Estimated by a model fitted to DFT

Task: estimate the ML-predicted HSE06 result for a Re-on-Cd substitution complexed with a W-on-Cd substitution in Cd1 Te1 (remark: shallow levels aren't counted).
Answer: (3+/2+) triple donor level below the conduction band 1.16 eV

Task: estimate the ML-HSE06 result for a Na-on-Ca substitution complexed with a S-on-F substitution in alpha-CaF2.
Answer: E_bind (energy cost of separating the pair) for Na_{Ca}^{-} + S_{F}^{-} → (Na_{Ca}–S_{F})^{2-} -0.17 eV

Q: What does surrogate HSE06 give for a Hf-on-Al substitution complexed with interstitial C in theta-Al2O3 in C2/m, No. 12 (remark: shallow levels aren't counted)?
A: The (0/-) acceptor level above the valence band is 4.32 eV.

Q: What does ML-HSE06 give for a Cl-on-N substitution complexed with a W-on-B substitution in hexagonal BN?
A: The E_bind (energy cost of separating the pair) for Cl_{N}^{0} + W_{B}^{-} → (Cl_{N}–W_{B})^{-} is 2.84 eV.

Q: What does estimated r²SCAN give for vacancy-mediated S diffusion on the C sublattice in 4H-SiC in P6_3mc, No. 186 (q = -1)?
A: The migration barrier is 3.42 eV.

Task: estimate the ML-estimated HSE06 result for a Se-on-O substitution complexed with a Ti-on-Ga substitution in monoclinic Ga2O3 (remark: shallow levels aren't counted).
Answer: (+/0) donor level above the valence band 3.46 eV

Task: estimate the ML-estimated HSE06 result for interstitial H complexed with interstitial Li in Si.
Answer: E_bind (energy cost of separating the pair) for Fermi energy at mid-gap 0.64 eV

Task: estimate the ML-predicted r²SCAN result for vanadium migration by the interstitial mechanism in SnO in P4/nmm (tetragonal, charge +3).
Answer: migration barrier 0.95 eV